Neural-network predictions (not calculations)

When NaLi2LaP2 [P-3m1] is calculated with ML-r²SCAN, the effective electron mass in the c direction is 0.73 m0.
When orthorhombic Cl4MnNa2 [No. 55] is calculated with ML-r2SCAN+U, the effective electron mass in the c direction is 3.2 m0.
When rhombohedral tristrontium aluminate [No. 148] is calculated with ML-r²SCAN, the effective electron mass in the c direction is 0.44 m0.
When orthorhombic lithium selenate [No. 63] is calculated with ML-r²SCAN, the effective electron mass in the c direction is 0.63 m0.
We ran ML-r²SCAN on orthorhombic O7SbScY2 [No. 74] and found that its effective electron mass in the c direction is 0.55 m0.
We ran ML-r2SCAN+U+rVV10 on monoclinic CrH18N6S7 [No. 12] and found that its effective electron mass in the c direction is 2.23 m0.
When Rb2Hg(SeO3)2 [R-3m] is calculated with ML-r²SCAN, the effective electron mass in the c direction is 1.38 m0.
When orthorhombic calcium scandate [No. 63] is calculated with ML-r²SCAN, the effective electron mass in the c direction is 1.32 m0.
When orthorhombic Mg2Sn2Te5 [No. 33] is calculated with ML-r2SCAN+rVV10, the effective electron mass in the c direction is 0.64 m0.
When tetragonal CaLaOP [No. 129] is calculated with ML-r²SCAN, the effective electron mass in the c direction is 1.46 m0.
When tetragonal Ca4P5Tc [No. 79] is calculated with ML-r²SCAN, the effective electron mass in the c direction is 1.75 m0.
When orthorhombic Ag2F4NaRb [No. 23] is calculated with ML-r2SCAN+rVV10, the effective electron mass in the c direction is 0.76 m0.
When trigonal O9Sr5Ti2 [No. 150] is calculated with ML-r²SCAN, the effective electron mass in the c direction is 1.76 m0.
We ran ML-r²SCAN on triclinic Al3F4FeMg8O12 [No. 2] and found that its effective electron mass in the c direction is 37 m0.
We ran ML-r2SCAN+U on monoclinic CdF4Na [No. 14] and found that its effective electron mass in the c direction is 5.5 m0.
We ran ML-r2SCAN+rVV10 on triclinic Br10Hg9Te6Tl2 [No. 2] and found that its effective electron mass in the c direction is 0.59 m0.
We ran ML-r2SCAN+rVV10 on Li7SbTe2 [Imm2] and found that its effective electron mass in the c direction is 0.46 m0.
When K2MgH4 [I41/acd] is calculated with ML-r²SCAN, the effective electron mass in the c direction is 0.83 m0.
When BiZrSbO6 [P42nm] is calculated with ML-r2SCAN+U, the effective electron mass in the c direction is 1.19 m0.
We ran ML-r2SCAN+rVV10 on orthorhombic BeCl2H12N4 [No. 33] and found that its effective electron mass in the c direction is 0.51 m0.
When trigonal Cl6LiPu [No. 162] is calculated with ML-r2SCAN+rVV10, the effective electron mass in the c direction is 9.1 m0.
When rhombohedral O9Sr3W2 [No. 166] is calculated with ML-r²SCAN, the effective electron mass in the c direction is 3.6 m0.
We ran ML-r²SCAN on orthorhombic Al2N3Pr [No. 36] and found that its effective electron mass in the c direction is 0.69 m0.
When monoclinic O9V2Zn4 [No. 4] is calculated with ML-r²SCAN, the effective electron mass in the c direction is 4.1 m0.